Formula & Symmetry & System & Functional & Remark & Result \\
\hline
BaCa$_{3}$(CO$_{3}$)$_{4}$ & No. 155 & N substituting for O, in the growth that favours it most & ML-r2SCAN with HSE06 band edges & further charges may be stable & formation energy ΔE$_{f}$ with the Fermi level at the center of the bandgap 2.06 eV \\
hafnium nitride bromide (HfNBr) & No. 59 & Si substituting for N & an ML model of the study of a defect (r2SCAN+rVV10, against HSE06's band edges) & further charges may be stable & defect formation energy (DFE) with E$_{F}$ at the center of the band gap, under defect-favoring growth conditions 3.56 eV \\
ScP$_{2}$ & No. 14 & C substituting for P, in the growth that favours it most & ML-r2SCAN+rVV10 with HSE06 band edges & further charges may be stable & formation energy ΔE$_{f}$ with the Fermi level at the center of the bandgap 2.55 eV \\
MgZn$_{2}$S$_{3}$ & No. 44 & Pd substituting for Zn, in the growth that favours it most & ML-r2SCAN with HSE06 band edges & further charges may be stable & formation energy ΔE$_{f}$ with the Fermi level at the center of the bandgap 1.40 eV \\